Output of a DFT surrogate for materials that may not exist

ML-r2SCAN meta-GGA predicts that GaAuPd14 (Amm2) has a plasma energy ħω_p of 4.16 eV.

ML-r2SCAN meta-GGA predicts that CoCaB12 (P4/mmm) has a plasma energy ħω_p of 2.24 eV.

ML-r2SCAN meta-GGA predicts that SnHf4C3 (P63/mmc) has a plasma energy ħω_p of 4.35 eV.

ML-r2SCAN meta-GGA predicts that V10Ge3Si3 (Fmm2) has a plasma energy ħω_p of 1.78 eV.

ML-r2SCAN meta-GGA gives Ga2MnCr (P4mm) a plasma energy ħω_p of 3.49 eV.

ML-r²SCAN+rVV10 predicts that SnNaSe (I4/mmm) has a plasma energy ħω_p of 4.08 eV.

ML-r2SCAN meta-GGA predicts that CoTi3C (Cmcm) has a plasma energy ħω_p of 2.16 eV.

ML-r2SCAN meta-GGA gives Sc5ZnCu6Si6Ni9 (I-4m2) a plasma energy ħω_p of 3.40 eV.

ML-r²SCAN, from the Fermi surface gives InTi5Zr2B3N5 (P-3m1) a directionally averaged Drude plasma energy of 3.07 eV.

ML-r²SCAN, from the Fermi surface gives Cu5Sn (F-43m) a directionally averaged Drude plasma energy of 6.57 eV.

ML-r2SCAN meta-GGA gives Hf6Y16Te7S6I3 (P3m1) a plasma energy ħω_p of 1.92 eV.

ML-r2SCAN meta-GGA gives CuPd6Y (P4/mmm) a plasma energy ħω_p of 4.21 eV.

ML-r2SCAN meta-GGA gives CaZrGe (P4/nmm) a plasma energy ħω_p of 2.52 eV.

ML-r²SCAN+U+rVV10 gives MoAg3Br2Cl6 (C2/m) a plasma energy ħω_p of 1.17 eV.

ML-r2SCAN meta-GGA predicts that ZnRuCo2C (C2) has a plasma energy ħω_p of 2.35 eV.

ML-r2SCAN meta-GGA predicts that AlZnSn2Sr (Imm2) has a plasma energy ħω_p of 4.84 eV.

ML-r2SCAN meta-GGA gives SnThSe (I4/mmm) a plasma energy ħω_p of 4.07 eV.

ML-r2SCAN meta-GGA predicts that Zr5HfN3 (C2/m) has a plasma energy ħω_p of 3.16 eV.

ML-r²SCAN, from the Fermi surface gives HfZn2Ge2 (Cmcm) a directionally averaged Drude plasma energy of 4.25 eV.

ML-r2SCAN meta-GGA gives Ti4Pt15Al (P4/mmm) a plasma energy ħω_p of 2.36 eV.

ML-r2SCAN meta-GGA gives Sn6Ni6V5 (Cm) a plasma energy ħω_p of 1.10 eV.

ML-r2SCAN meta-GGA gives Al5CuNiRb (Imm2) a plasma energy ħω_p of 4.74 eV.

ML-r²SCAN+rVV10, from the Fermi surface gives LaZrIr5Rh5 (P21/c) a directionally averaged Drude plasma energy of 3.89 eV.

ML-r2SCAN meta-GGA gives CuLa5Sc6 (P4/mmm) a plasma energy ħω_p of 2.67 eV.

ML-r2SCAN meta-GGA predicts that Ni2MgY2 (P4/mbm) has a plasma energy ħω_p of 3.61 eV.

ML-r2SCAN meta-GGA predicts that ZrCo4Ga2 (P-62m) has a plasma energy ħω_p of 2.57 eV.

ML-r2SCAN meta-GGA gives Ba2ClIn3Cu4 (P-4m2) a plasma energy ħω_p of 3.90 eV.

ML-r²SCAN+rVV10 gives Sc8SbAs3S4 (R-3m) a plasma energy ħω_p of 3.96 eV.

ML-r2SCAN meta-GGA gives Sc4PdAg (F-43m) a plasma energy ħω_p of 1.25 eV.

ML-r2SCAN meta-GGA predicts that FeCuTa (R-3m) has a plasma energy ħω_p of 2.61 eV.

ML-r2SCAN meta-GGA predicts that GeMg16Al12 (R3m) has a plasma energy ħω_p of 3.88 eV.

ML-r2SCAN meta-GGA predicts that Ni2SnGa (I-42d) has a plasma energy ħω_p of 5.62 eV.